In place of calculations or measurements, all entries below give a machine-learned model's estimate of what the named method would yield. Some random noise has been added.

Estimated relaxed separation work (lower of the values for leaving the impurity on the film or on the substrate) for the interface between Au(111) and SrO-ended cubic perovskite-type SrTiO3(001) containing 5.5 atoms of C per square nanometre (remark: this method failed a lab check: a work of adhesion's change between two substrates) (surrogate r2SCAN+rVV10): 0.7 J/m².
The surrogate HSE06 prediction for the pair dissociation energy (energy needed to split the neutral pair into isolated neutral defects) of a single Co interstitial immediately neighbouring an interstitial C atom in zinc-blende BAs is about 1.8 eV.
Surrogate HSE06 puts the binding energy (cost of moving the two defects far apart, all species neutral) for Fe substituting for Mo immediately neighbouring the Mg_Mo substitutional defect in bulk 2H-MoS2 at 0.7 eV.
If surrogate r2SCAN is used for an extra C atom between lattice sites located at the Si(110)/MoNi3 boundary (remark: an idealized interface), the resulting segregation energy (negative when the best interface site is more stable than a site inside the semiconductor) is about -1.7 eV.
Property: pair binding strength (energy by which the neutral pair lies below its separate neutral constituents); system: a vacant O site next to Cd occupying one La site in hexagonal La2O3; surrogate HSE06 value: 4.1 eV.
[surrogate r2SCAN] The dopant segregation energy (positive if the dopant prefers the semiconductor interior to every interface site) for a single Zn interstitial at the interface of Si(110) with an overlayer of HfW2 (remark: an idealized interface) is -1.9 eV.
The predicted dopant segregation energy (best interface site relative to the semiconductor interior, negative if the interface is preferred) for interstitial S at the boundary between Si(001) and a film of Li (remark: an idealized interface), using surrogate r2SCAN, is -5.4 eV.
Applied to Pt(001) bonded to Si2N2O(110) (sinoite structure) with 7.9 atoms/nm² of F in between (remark: this method failed its lab check), surrogate r2SCAN+rVV10 gives the relaxed work of separation (impurity left on the energetically preferred surface) as 0.7 J/m².
Our surrogate HSE06 estimate of the defect-defect binding energy for an added Na atom on top of the layer immediately neighbouring a single C adatom in monolayer MoSe2 (remark: all defects neutral) is about 2.2 eV.
Turning to Cl at an interstitial site at the interface between Eu (bcc) and SiGe(001) (remark: an idealized interface), the surrogate r2SCAN interfacial segregation energy (energy at the preferred interface site, taking the semiconductor interior as zero) amounts to -7.23 eV.
Property: work of adhesion (energy per area to part the interface into relaxed surfaces, leaving the impurity where the energy is lower); system: a film of Rh(111) on O-ended delafossite-type PdCoO2(0001) with 8.3 atoms of N per square nanometre at the interface (remark: this method has passed no lab check, and failed one on pairs that react); surrogate r2SCAN+rVV10 value: about 2.3 J/m2.
In surrogate HSE06, the incremental binding energy (separate cluster and interstitial minus the combined complex, all neutral) associated with one Hf atom in an interstitial position held at a dopant-vacancy complex of composition Al2V in silicon is 2.3 eV.
[surrogate HSE06] The binding energy (drop in energy from two distant neutral defects to one neutral pair) for Ge at a site normally held by Si and substitutional Cr on neighbouring sites in Si (Fd-3m) is 0.3 eV.
The value we adopt for the surrogate HSE06 binding energy (separated minus paired, all defects neutral) of substitutional Mg on the Ga site and Al at an interstitial site on neighbouring sites in wurtzite GaN is about 3.9 eV.
Surrogate HSE06 binding energy (drop in energy from two distant neutral defects to one neutral pair) for a complex of one In atom in place of a host Si atom and Ta at an interstitial site at nearest-neighbour separation in SiGe, ordered as zinc blende (the real alloy is random): about 1.48 eV.
Modelling Zn at an interstitial site at the interface between Pt3Si (cementite type) and Ge(111) (remark: an idealized interface) with surrogate r2SCAN, one finds that the interfacial segregation energy is -2.7 eV.
If surrogate HSE06 is used for one Cu atom in place of a host Ge atom next to one Bi atom in place of a host Ge atom in rutile GeO2, the resulting binding energy (cost of moving the two defects far apart, all species neutral) is 2.8 eV.
